Estimates, from a fitted model

ML-estimated atomic volume Ω [Å³ per atom]
SbTeCo: 21
Sc4Ba3ZnO12: 13.7
LaPd4.96Pt0.04: 18.0
Cs3TiHF8: 19.0
Sr4AlCrO8: 13.5
Ca19Ge9Pb9: 28
Cs3Zr7CoCl20: 27
Rb5Fe3F14: 16.1
VTaH6C2SO5: 10.3
Na7AlH2C4O12Cl4: 14.0
Sr2ZnC6N6O6: 12.0
TlVS2: 21
K2RuSe4Sr: 29
K2Te3Mo3O16: 15.1
ZnH6C2Te2O6: 13.2
CeLi2N2: 12.1
Li2Hg7As4I6 (Pa-3, #205): 30
NaH6C6BrO4: 11.3
Zr2PbN: 17.7
Sn0.9Ge0.1: 28
Ag6Li2F2IO: 16.6
KReO2F4: 15.5
CdC5P10Cs4: 29
Ti0.94Mn0.06: 17.1
Eu3Si2S3.2O4.8Br (C2/c): 17.3
CsSO2Cl: 26
KAsH2SO3: 15.0
Sn4Se3: 27
Cs6AlS4Cl: 37
RbAg24P3Se20: 23
AsS7I0.99Br0.01F6: 22
BaGaSiCl: 26